Surrogate-model predictions for known or invented materials (not simulated directly).

crystal, symmetry, method, remark, result
rhombohedral potassium thallium indium bromide KTl₂InBr₆, #148, ML-r²SCAN+rVV10 shifted to the HSE06 gap, -, onset of direct absorption at 10 per μm 4.35 eV
film of iridium(001) on ζ-Fe2N-type divanadium carbide (110), -, ML-r²SCAN+rVV10, this method failed a lab check, contact angle 53 degrees